A fitted model's guesses for real and hypothetical materials (not simulated directly)

[ML-r2SCAN+rVV10, against HSE06's band edges] GeSc2Se4 (Fd-3m), scandium-site magnesium (Mg_Sc): deepest defect level measured from the nearest band edge = 0.123 eV
[ML-r2SCAN+rVV10 and r2SCAN] AgRb2Sb (Cmcm): binding energy of the electron polaron = 16 meV
[ML-r2SCAN+rVV10] AgBaH2Sr (Fmm2): Young's modulus = 35.3 GPa
[ML-DFT-r2SCAN] Hf2N6RbSc3 (P63/mmc), temperature: 300 K: median phonon mean free path for heat conduction = 30.5 nm
[ML-r2SCAN shifted to the HSE06 gap] potassium ozonide (KO3) (I4/mcm): n⊥c (λ = 589 nm) = 1.66
[ML-r2SCAN+rVV10] GaGeSSi (P3m1): highest LO phonon frequency at Γ = 436 cm-1
[ML-r2SCAN+rVV10] K2MgS6Th2 (P3): atomisation energy per atom including spin-orbit effects = 5.04 eV atom⁻¹
[ML-DFT-r2SCAN] Au2InLaPt (I4mm): second-order elastic constant C33 = 149 GPa
[ML-DFT-r2SCAN] HoPSe4 (I41/acd): second-order elastic constant C33 = 79 GPa
[ML-r2SCAN shifted to the HSE06 gap] GaPtF6 (R-3): n⊥c (λ = 589 nm) = 1.72
[ML-DFT-r2SCAN] Mn2As (P4/mbm): phonon free energy at 200 K = 6.1 meV atom⁻¹
[ML-DFT-r2SCAN] Bi2MoSc6 (P-62m): lightness in the CIE L*a*b* color space = 74.0
[ML-r2SCAN shifted to the HSE06 gap] Ba3HfTe6 (Cmc21): refractive index n (λ → ∞) = 2.79
[ML-r2SCAN+rVV10] Ag3Mg5Sb3Se5Te6 (C2/c): density of states effective mass for electrons = 0.85 m_e
[ML-r2SCAN+U] KNiPO4 (R-3): in-plane electron effective mass m*ab = 17.2 m_e
[ML-DFT-r2SCAN] YNi2Al3 (P6/mmm): logarithmic volume derivative of the magnetic moment = 2.66